Estimates, from a fitted model

For each compound: ML-estimated melting point [K]; ML-estimated bulk modulus B [GPa]
Sm26Si9Pd8 | 1301 63
O1 Te1 | 919 34
As1 Cs1 O3 | 887 22
thallium lead oxide (Tl4PbO3) | 811 24
potassium molybdenum selenide (KMo3Se3) | 1266 34
Pr-Cd-V-Be compound Pr3Cd3V2Be24 | 1725 110
Ce-In compound CeIn | 1500 52
Tl-Ni compound TlNi | 1100 100